Surrogate-model predictions

P63/mmc TaS2(0001) on P-3m1 ZrSe2(0001)
functional: ML-r2SCAN+rVV10
remark: this method failed a lab check: work of separation
work of separation: 0.29 J/m²

Pd2B (010) (Pnnm)/CsPbF3 (100) (Pm-3m) stack
functional: ML-r2SCAN+rVV10
remark: this method failed a lab check: work of separation
work of separation: 0.83 J/m²

P-421c Pd4S(001) on R-3c GaF3(10-14)
functional: ML-r2SCAN+rVV10
remark: this method failed a lab check: work of separation
work of separation: 0.81 J/m²

Co (10-10) (P63/mmc)/Co2B (101) (I4/mcm) stack
functional: ML-r2SCAN+rVV10
work of separation: 4.17 J/m²

Al(001) on TiSi-ended Ti5Si3(0001) (Mn5Si3 structure)
functional: ML-r2SCAN+rVV10
remark: this method has passed no lab check, and failed one on pairs that react
work of separation: 2.42 J/m²

P63/m Nb3Se4(11-20) on I4/m Nb4N5(100)
functional: ML-r2SCAN+rVV10
work of separation: 1.21 J/m²

Pm-3m PrCd(100) on I41/amd WB(001)
functional: ML-r2SCAN+rVV10
work of separation: 3.1 J/m²

MgSiN2 (100) (Pna21)/AgScO2 (01-12) (R-3m) stack
functional: ML-r2SCAN+rVV10
work of separation: 1.79 J/m²

NiSb2 (010) (Pnnm)/Th2N2Te (101) (I4/mmm) stack
functional: ML-r2SCAN+rVV10
remark: this method failed a lab check: work of separation
work of separation: 0.9 J/m²

Fm-3m Au(111) on Fm-3m LaTe(100)
functional: ML-r2SCAN+rVV10
work of separation: 1.83 J/m²

V2C (110) (Pbcn)/BaCeO3 (001) (Pnma) stack
functional: ML-r2SCAN+rVV10
remark: this method failed a lab check: work of separation
work of separation: 2.71 J/m²

Zr2Ni (211) (I4/mcm)/Cs (110) (Im-3m) stack
functional: ML-r2SCAN+rVV10
work of separation: 0.74 J/m²

Cmcm Sr3Sn2O7(100) on F-43m CdS(100)
functional: ML-r2SCAN+rVV10
work of separation: 0.95 J/m²

NbGe2 (10-10) (P6222)/PaN (100) (Fm-3m) stack
functional: ML-r2SCAN+rVV10
work of separation: 2.45 J/m²

Pm (0001) (P63/mmc)/Ti3SiC2 (0001) (P63/mmc) stack
functional: ML-r2SCAN+rVV10
work of separation: 3.59 J/m²

Fm-3m Al(100) on P4132 Ta3Al2C(100)
functional: ML-r2SCAN+rVV10
work of separation: 3.43 J/m²

Pd3S (111) (Cmcm)/Ti2AlC (0001) (P63/mmc) stack
functional: ML-r2SCAN+rVV10
work of separation: 4.43 J/m²

LaMg2 (111) (Fd-3m)/W2C (101) (Pbcn) stack
functional: ML-r2SCAN+rVV10
work of separation: 3.32 J/m²

TaSb2 (001) (C2/m)/AlInN2 (100) (Pmc21) [wurtzite (11-20)] stack
functional: ML-r2SCAN+rVV10
remark: this method failed a lab check: work of separation
work of separation: 2.54 J/m²

Ca2PI (0001) (R-3m)/FeSi (100) (P213) stack
functional: ML-r2SCAN+rVV10
work of separation: 0.51 J/m²

I-42d AgGaSe2(101) on I-42d CuInSe2(101)
functional: ML-r2SCAN+rVV10
work of separation: 0.71 J/m²

AuSn (0001) (P63/mmc)/Pd2Si (0001) (P-62m) stack
functional: ML-r2SCAN+rVV10
work of separation: 2.4 J/m²

P-62m TaN(10-10) on P6/mmm TiB2(0001)
functional: ML-r2SCAN+rVV10
work of separation: 6.14 J/m²

LaH2 (111) (Fm-3m)/ThO2 (111) (Fm-3m) stack
functional: ML-r2SCAN+rVV10
remark: this method failed a lab check: work of separation
work of separation: 1.6 J/m²